Surrogate-model predictions

Ni diffusing interstitially in anatase titanium dioxide (q=+3) was studied in ML-predicted r²SCAN, where its migration barrier equals 0.86 eV.
Si migration by the vacancy mechanism in GaSb (space group F-43m) (zinc-blende, on Ga's site, paired with a vacancy of Ga, charge 0) was studied in surrogate HSE06, where its migration barrier equals 1.74 eV.